Provenance: each value below was estimated by a machine-learned model emulating the named method, and none was calculated or measured. Some random noise has been added.

Using ML-estimated r²SCAN+rVV10, we find that the relaxed interfacial work of separation for Hf(0001) on LiCl(001) (rock salt type) with 7.0 P atoms per square nanometre between them (remark: this method failed a lab check: a work of adhesion's change between two substrates) is 0.4 J/m^2.
If ML-estimated DFT (r2SCAN) is used for an interface holding an amount of N equivalent to 1.00 ML between Ag(111) and Ti-terminated Ti2SC(0001) (211 MAX type) (remark: not checked against measurements), the resulting film-substrate work of separation (including relaxation, with the impurity remaining on the surface where it is more stable) is 0.56 J/m^2.
Applied to the a-SiO2/Ge(001) interface with a single Co interstitial (remark: an idealized interface; a learned potential made the glass), ML-estimated DFT (r2SCAN) gives the segregation energy (negative when the best interface site is more stable than a site inside the semiconductor) as -0.7 eV.
The ML-estimated hybrid DFT (HSE06) number for the pairing energy (neutral pair from neutral constituents, energy cost of separating the pair) of Mn at an interstitial site adjacent to substitutional Se (Mn(i)–Se(C)) in diamond (C) is 1.0 eV.
The ML-estimated hybrid DFT (HSE06) prediction for the pair binding energy (energy released on pairing) for neutral pair from neutral constituents of Mg_Si-Sc_Si in zinc-blende Si0.5Ge0.5 (long-range-ordered alloy) is 0.4 eV.
